Surrogate-model predictions for known or invented materials.

Formula, Space group, Case, Functional, Adsorption energy of H by RPBE [eV]
U3Dy2O12, No. 113, (201) surface plane, ML-RPBE, -0.85